Estimated by a model fitted to DFT

Crystal; Method; Remark; Ideal work of separation (W_sep) [J/m²]
P4/mbm YB4(100) on R-3m KYS2(0001); surrogate r²SCAN+rVV10; this method failed a lab check: work of separation; 1.1